ML estimates:

Crystal; Symmetry; Case; Functional; Estimated E_gap at the surface [eV]
Li6O(PO4)Cl; F-43m; (110) surface; ML-DFT (r2SCAN); 5.05
FeVO4; C2/m; (201) surface; ML-DFT (r2SCAN); 2.00
WBaRa2O6 (311) surface; Fm-3m; -; ML-DFT (r2SCAN); 2.84
VNiYSe (102) surface; P4/nmm; -; ML-DFT (r2SCAN); 0.28
SrHg4F10; I4/m; (101) surface; ML-DFT (r2SCAN); 1.94
PdSr2O3 (131) surface; C2/m; -; ML-DFT (r2SCAN); 0.35
Sr3Fe2O6; I4/mmm; (101) surface; ML-r2SCAN+U; 2.18
titanium diselenide (110) surface; I-42d; -; ML-DFT (r2SCAN); 0.74